Ga₁₅Sn₂Te₂₄Ir₃ (Pmn2₁), temperature: 300 | ML-r2SCAN+rVV10 | average lattice thermal conductivity κL at 300 K without isotope scattering (Boltzmann transport equation, r2SCAN): 1.61 W/mK
Mg2CdZnS4 (I-42m), at 300 K | ML-r2SCAN meta-GGA | isotopically pure lattice thermal conductivity: 10.9 W/mK
Sb3O4Cl (P21/c), at 300 K | ML-r2SCAN meta-GGA | isotopically pure lattice thermal conductivity: 1.17 W/mK
LiTiPdIn intermetallic (F4̄3m), temperature: 300 | ML-r2SCAN meta-GGA | average lattice thermal conductivity κL at 300 K without isotope scattering (Boltzmann transport equation, r2SCAN): 8.5 W/mK
beryllium arsenide (P4₂/nmc), temperature: 300 | ML-r2SCAN meta-GGA | average lattice thermal conductivity κL at 300 K without isotope scattering (Boltzmann transport equation, r2SCAN): 12.8 W/mK
SiAg₂As₄S₄ (P2₁), at T = 300 K | ML-r2SCAN+rVV10 | isotopically pure lattice thermal conductivity: 0.58 W/mK
SrCa2Sb2 (P-3m1), at 300 K | ML-r2SCAN+rVV10 | isotopically pure lattice thermal conductivity: 3.22 W/mK
Sr₄P₂Te (Fd3̄m), temperature: 300 | ML-r2SCAN meta-GGA | average lattice thermal conductivity κL at 300 K without isotope scattering (Boltzmann transport equation, r2SCAN): 2.67 W/mK
barium aluminum nitride (Ba₃Al₂N₄) (Pnna) | ML-r2SCAN meta-GGA | average lattice thermal conductivity κL at 300 K without isotope scattering (Boltzmann transport equation, r2SCAN): 2.92 W/mK
Ca2AuAs (P21/m), temperature: 300 | ML-r2SCAN meta-GGA | average lattice thermal conductivity κL at 300 K without isotope scattering (Boltzmann transport equation, r2SCAN): 2.05 W/mK
SrB₂C₂ (I4/mcm) | ML-r2SCAN meta-GGA | average lattice thermal conductivity κL at 300 K without isotope scattering (Boltzmann transport equation, r2SCAN): 39 W/mK
BeSiAsP (I2₁2₁2₁), at T = 300 K | ML-r2SCAN meta-GGA | isotopically pure lattice thermal conductivity: 95 W/mK
NaMnC₃N₃ (R3̄), at T = 300 K | ML-r2SCAN meta-GGA | isotopically pure lattice thermal conductivity: 2.36 W/mK
Sr4YGa3Si20N28O8 (P21/m), at 300 K | ML-r2SCAN meta-GGA | isotopically pure lattice thermal conductivity: 3.22 W/mK
PtSnS4 (C2/m), at 300 K | ML-r2SCAN+rVV10 | isotopically pure lattice thermal conductivity: 27.6 W/mK
K3Zn2SbO6 (C2/m) | ML-r2SCAN meta-GGA | average lattice thermal conductivity κL at 300 K without isotope scattering (Boltzmann transport equation, r2SCAN): 3.7 W/mK
strontium iridium phosphide (SrIr₂P₂) (P3₂21) | ML-r2SCAN meta-GGA | average lattice thermal conductivity κL at 300 K without isotope scattering (Boltzmann transport equation, r2SCAN): 6.4 W/mK
Ca3PbO4 (I4/mmm), temperature: 300 | ML-r2SCAN meta-GGA | average lattice thermal conductivity κL at 300 K without isotope scattering (Boltzmann transport equation, r2SCAN): 5.2 W/mK
CdSrAsH (P6₃mc), at T = 300 K | ML-r2SCAN meta-GGA | isotopically pure lattice thermal conductivity: 3.5 W/mK
Al₃Mg₂CaSr₆N₉ (P2₁) | ML-r2SCAN meta-GGA | average lattice thermal conductivity κL at 300 K without isotope scattering (Boltzmann transport equation, r2SCAN): 3.6 W/mK
CoCr₅MnTiSe₁₁ (F4̄3m), at T = 300 K | ML-r2SCAN meta-GGA | isotopically pure lattice thermal conductivity: 7.8 W/mK
Hg₂AgAlTe₂S₂ (P2) | ML-r2SCAN+rVV10 | average lattice thermal conductivity κL at 300 K without isotope scattering (Boltzmann transport equation, r2SCAN): 0.34 W/mK
BiAsTeSe₂ (R3m), at T = 300 K | ML-r2SCAN+rVV10 | isotopically pure lattice thermal conductivity: 1.40 W/mK
Al₂BaTeO₆ (C2/c), temperature: 300 | ML-r2SCAN meta-GGA | average lattice thermal conductivity κL at 300 K without isotope scattering (Boltzmann transport equation, r2SCAN): 4.0 W/mK
SrHfTeO6 (P-31c), at 300 K | ML-r2SCAN meta-GGA | isotopically pure lattice thermal conductivity: 5.6 W/mK
BeSiB₂P₄ (I4̄), temperature: 300 | ML-r2SCAN meta-GGA | average lattice thermal conductivity κL at 300 K without isotope scattering (Boltzmann transport equation, r2SCAN): 176 W/mK
ordered Cd₀.₅Hg₀.₅BeSe₂ (I4̄2m) | ML-r2SCAN meta-GGA | average lattice thermal conductivity κL at 300 K without isotope scattering (Boltzmann transport equation, r2SCAN): 3.21 W/mK
magnesium zinc telluride (Mg₂ZnTe₃) (Cc), at T = 300 K | ML-r2SCAN meta-GGA | isotopically pure lattice thermal conductivity: 10.7 W/mK
K₂Al₂O₉P₂ (P1̄), at T = 300 K | ML-r2SCAN meta-GGA | isotopically pure lattice thermal conductivity: 1.30 W/mK
La₂OTe₂ (Pnma), at T = 300 K | ML-r2SCAN+rVV10 | isotopically pure lattice thermal conductivity: 2.08 W/mK
yttrium mercury phosphide (Y₂Hg₂P₃) (C2/m), at T = 300 K | ML-r2SCAN+rVV10 | isotopically pure lattice thermal conductivity: 1.85 W/mK
zirconium(IV) fluoride (P4₂/m), at T = 300 K | ML-r2SCAN meta-GGA | isotopically pure lattice thermal conductivity: 5.0 W/mK